| compound | space group | case | theory | remark | result |
|---|---|---|---|---|---|
| CaPt2Al2(105) surface | I4/mmm | - | ML-r²SCAN | - | E_vac − E_F 3.60 eV |
| TiNb4C4 | Cm | - | ML-PBEsol with spin–orbit coupling | - | electrical resistivity at 300 K 32.2 uOhm cm |
| (Li,Sn)O_x-inserted amorphous SiO2/HfO2 (inserted cations: 75% Li, 25% Sn) | - | - | ML-r²SCAN | a learned potential made the glass; this method failed a lab check; the HfO2 is largely crystalline | ΔV_T -0.705 V |
| Au | - | dilute Ag impurity | ML-r²SCAN | - | impurity solution energy relative to its pure element -0.20 eV |